Output of a DFT surrogate:

Cu₃Au (111) on B-ended titanium diboride (0001) (aluminium diboride structure)
functional: ML-r²SCAN+rVV10
remark: this method failed a lab check
reversible work per unit area to separate the interface into two free surfaces: 3.6 J m-2

amorphous Si70La24Sc6 oxynitride with 31% N
functional: ML-DFT-r2SCAN
remark: a learned potential made the glass
ΔE_form: -2.5 eV/atom

tetragonal Be₄ZnTe₅ (I4̄m2)
functional: ML-DD-r²SCANH with spin-orbit coupling
predicted Eg: 2.6 eV

monoclinic SnTi₂O₅ (P2₁/c)
functional: ML-r²SCAN+rVV10
elastic shear modulus: 43 GPa

triclinic Pt₂Ru₈Cr₃HfCa₂ (P1̄)
functional: ML-DFT-r2SCAN
bulk modulus K: 169 GPa

tetragonal Al₂InAg₃Se₆ (I4̄), neutral V_Ag center, Ag-rich chemical potentials
functional: ML-DFT-r2SCAN
formation energy E_f: 0.7 eV

HfPb/a-Al₂O₃ interface, interfacial oxygen 4.5 nm⁻²
functional: ML-DFT-r2SCAN
remark: a learned potential made the glass
unrelaxed work of adhesion: 2.5 J m-2

gallium antimonide–In₀.₆₂₅Al₀.₂₅Ga₀.₁₂₅P heterointerface, strained to GaSb (110)
functional: ML-HSE06 + SOC
remark: this method failed a lab check
valence band lineup (GaSb measured from In₀.₆₂₅Al₀.₂₅Ga₀.₁₂₅P): 0.8 eV

PbZr(PO4)2 (C2/m)
functional: ML-DFT-r2SCAN
predicted Eg: 4.7 eV

Sc13Ru7IrPt6Si (P1)
functional: ML-DFT-r2SCAN
predicted Eg: 0.0 eV

cubic barium selenide (100)/cubic boron arsenide (110) heterostructure
functional: ML-r²SCAN+rVV10 with HSE06 band edges
valence band lineup (BaSe measured from BAs): -0.4 eV

La0.5Bi0.5ScO3/BiScO3 on PbZr0.75Sn0.25O3(001)
functional: an ML model of a dielectric-dependent hybrid + SOC
remark: this method failed a lab check
conduction band lineup (BiScO₃ measured from La₀.₅Bi₀.₅ScO₃): -0.3 eV

rhombohedral In₆TeO₁₂ (R3̄), P_O center, at the chemical potential limit most favorable to the defect
functional: ML-r²SCAN with HSE06 band edges
remark: further charges may be stable
formation energy (EF = Eg/2): 4.5 eV

triclinic Ru₃Ir₂Lu₂Sr₃O₁₆(0 1 1) (P1̄)
functional: ML-DFT-r2SCAN
vacuum work function: 4.3 eV

WC-type molybdenum phosphide (0001)/orthorhombic silicon disulfide (010) interface
functional: ML-r²SCAN+rVV10
remark: this method failed a lab check
work per unit area to separate the interface into two free surfaces: 2.3 J m-2

monoclinic GaFeBaSrS₅ (C2/m)
functional: ML-r²SCAN+U
ΔEf: -1.5 eV/atom

orthorhombic ZnNi₂Y (Pna2₁)
functional: ML-DFT-r2SCAN
ΔEf: -0.4 eV/atom

GaP₁₋ₓSbₓ (x = 0.5625)–HgₓMg₁₋ₓSe (x = 0.3125) heterointerface, strained to Zn₀.₁₂₅Cd₀.₈₇₅Se (001)
functional: ML-HSE06 + SOC
remark: this method failed a lab check
valence band lineup (GaP₀.₄₃₇₅Sb₀.₅₆₂₅ measured from Hg₀.₃₁₂₅Mg₀.₆₈₇₅Se): 1.4 eV

Ag2SeO3 (P21/c), Ag migration by the vacancy mechanism, charge: 1, path: the easiest
functional: ML-r²SCAN on a learned potential's paths
diffusion energy barrier: 0.1 eV

tetragonal tin monoxide (001)/orthorhombic strontium pyrotantalate (010) heterostructure
functional: ML-r²SCAN+rVV10 with HSE06 band edges
valence band lineup (SnO measured from Sr₂Ta₂O₇): 3.0 eV

rhombohedral AlSbTeSe₂(0001) (R3m)
functional: ML-DFT-r2SCAN
specific surface energy: 0.0 J m-2

Re7MnB16 (Pmma)
functional: ML-DFT-r2SCAN
predicted Eg: 0.0 eV

monoclinic Cu₂SiGeB₂S₂ (C2), neutral V_Ge center, Ge-rich chemical potentials
functional: ML-r²SCAN+rVV10
formation energy E_f: 2.2 eV

triclinic Cs₄PoO₄ (P1̄)
functional: ML-DFT-r2SCAN
effective mass of electrons: 4 m_0

tin (100)/1L tin selenide
functional: ML-r²SCAN+rVV10
rigid work of separation: 0.6 J m-2

tetragonal InCd₂LiS₄ (I4̄2m)
functional: ML-DFT-r2SCAN
ΔEf: -1.0 eV/atom

tetragonal GaInY₂Se₄ (P4mm)
functional: ML-r²SCAN+rVV10
predicted Eg: 0.0 eV

orthorhombic AlIn₂Ba₂(0 0 1) (Immm)
functional: an ML model of the study of adsorption in HSE06+D4 (starting from r²SCAN's structures)
ΔE_ads(CO) at the HSE06-D4 level: -1.0 eV

orthorhombic LaSr₂Si₄ (Immm)
functional: ML-DFT-r2SCAN
predicted Eg: 0.0 eV

tetragonal Sc₂MgZr(2 1 1) (P4/mmm)
functional: ML-DFT-r2SCAN
vacuum work function: 3.4 eV

hexagonal titanium (Ti) (P6₃/mmc), Si at infinite dilution
functional: ML-DFT-r2SCAN
solution energy relative to the elemental solute: -1.4 eV

CuSiSe3 (Fd-3m), Cu and Si on each other's sites, charge: 0
functional: ML-r²SCAN+rVV10
defect formation energy E_form of a closely spaced antisite pair: 1.2 eV